Machine-learning estimates (not calculations).

According to ML-r²SCAN+rVV10, the Ni (100)/WSe2 monolayer contact has an unrelaxed interfacial cleavage energy of 1.25 J/m^2.
At the ML-r²SCAN with HSE06 band edges level, ZrAl3 on CdS(0001) (remark: this method failed a lab check) shows an Ec − EF at the interface of -0.26 eV.
At the ML-r²SCAN+rVV10 level, amorphous silicon tantalum sodium oxide (Ta/(Si+Ta+Na) = 0.46, Na/(Si+Ta+Na) = 0.05) (remark: a learned potential made the glass) shows a density ρ of 4.80 g cm⁻³.
According to ML-DFT-r2SCAN, a (331) slab of LiMgAl7P8 (F-43m) has an E_vac − E_VBM of 5.60 eV.
According to ML-r²SCAN with hybrid band edges, the a-Tm0.8Nb0.2O1.7/GaN interface (remark: a learned potential made the glass; this method failed a lab check; 4f levels left out) has a conduction band offset (CBO, barrier for electrons) of 1.28 eV.
According to ML-DFT-r2SCAN, amorphous aluminum titanium niobium oxide (Ti/(Al+Ti+Nb) = 0.08, Nb/(Al+Ti+Nb) = 0.08) (remark: a learned potential made the glass) has a static dielectric constant ε0 of 10.8.
At the ML-r²SCAN+rVV10 level, the ZnGa2O4 (001)/Cu3Au (111) interface (remark: this method failed a lab check) shows an interface separation energy of 1.13 J/m^2.
According to an ML model of a dielectric-dependent hybrid+SOC, the SrHfO3/La0.5Y0.5AlO3 interface, strained to LaAlO3 (001) (remark: this method failed a lab check) has a conduction band offset ΔEc (positive if lower in SrHfO3) of 0.68 eV.
At the ML-DFT-r2SCAN level, a (112) slab of Zn6La5 (Cmm2) shows a surface energy of 0.91 J/m^2.
According to an ML model of the study of a defect (r²SCAN, against HSE06's band edges), F-site O in PdF2-type MgF2 (remark: further charges may be stable) has a mid-gap defect formation energy in the most favourable chemical-potential limit of 1.66 eV.
According to ML-r²SCAN on a learned potential's paths, Nb migration by the interstitial mechanism in Nb3Au2 (I4/mmm) (path: the easiest) has a migration barrier Em of 0.22 eV.
According to ML-r²SCAN with hybrid band edges, the a-Ga0.8Al0.2O1.5/Ge interface (remark: a learned potential made the glass; this method failed a lab check) has a conduction band offset (CBO, barrier for electrons) of 0.65 eV.